Surrogate-model predictions

[ML-predicted HSE06] h-BN (space group P63/mmc), first-neighbour pair formed by a single La atom replacing B and the Si_B substitutional defect: binding energy (positive if they attract) (La_B(0) + Si_B(+1) → La_B–Si_B(+1)) = 0.62 eV
[ML-HSE06] β-Ga2O3, nearest-neighbour configuration of In substituting for Ga and a single Ta atom replacing Ga: binding energy at E_F = mid-gap = 0.03 eV
[ML-HSE06] baddeleyite-type HfO2, Nb on Hf's site next to interstitial Na: binding energy evaluated at mid-gap = -0.08 eV
[ML-predicted HSE06] diamond-cubic Ge (space group Fd-3m), Al on Ge's site next to In on Ge's site: Fermi-level-dependent binding energy at the conduction band's bottom = -0.64 eV
[estimated HSE06] fluorite CaF2, complex of C in place of one F atom and Ti replacing a Ca atom: binding energy, neutral complex from neutral partners = 4.04 eV
[ML-predicted HSE06] α-GaN, Ga at an interstitial site in the first coordination shell of interstitial N: binding energy of the 0 complex = 2.43 eV
[ML-estimated HSE06] cubic diamond (C), H interstitial and Ag occupying one C site on neighbouring sites: binding energy of the complex formed via Ag_C(-2) + H_i(0) → Ag_C–H_i(-2) = 3.18 eV
[ML-estimated HSE06] MgO (space group Fm-3m), lanthanum replacing a magnesium atom beside carbon substituting for oxygen: pair binding energy (C_O(+6) + La_Mg(+1) → C_O–La_Mg(+7)) = -2.33 eV